Estimates for ideal, clean interfaces

MgPd(100) [Pm-3m] deposited on Y2BiO2(001) [I4/mmm] / estimated r²SCAN+rVV10 / work of separation (WoS) 2.86 J/m^2
Al(100) [Fm-3m] deposited on V3Sb(111) [Pm-3n] / estimated r²SCAN+rVV10 / work of separation (WoS) 3.34 J/m^2
PtTe2(0001) [P-3m1] deposited on Tl2PtCl6(111) [Fm-3m] / estimated r²SCAN+rVV10 (remark: this method failed a lab check: work of separation) / work of separation (WoS) 0.38 J/m^2
W5Si3(100) [I4/mcm] deposited on Os(10-11) [P6_3/mmc] / estimated r²SCAN+rVV10 / work of separation (WoS) 4.02 J/m^2
SrY2O4(100) [Pnma] deposited on NaHoS2(0001) [R-3m] / estimated r²SCAN+rVV10 / work of separation (WoS) 0.92 J/m^2
film of Ba(110) on BaO(001) / estimated r²SCAN+rVV10 (remark: this method failed a lab check: a work of adhesion's change between two substrates) / interfacial cleavage energy 0.55 J/m^2
V3S(100) [I-42m] deposited on Ni3Sn4(100) [C2/m] / estimated r²SCAN+rVV10 / work of separation (WoS) 3 J/m^2
TiIr3(110) [Pm-3m] deposited on HgCdTe2(112) [P-4m2] [zincblende (110)] / estimated r²SCAN+rVV10 (remark: this method failed a lab check: work of separation) / work of separation (WoS) 2.22 J/m^2